Right, the ML-estimated index of refraction of Na2NiF4 is 1.4.
Recall that the ML-estimated index of refraction of CrN2O6 is 1.7.
We take the ML-estimated refractive index of Cs2CuW2O14H12 to be 1.7.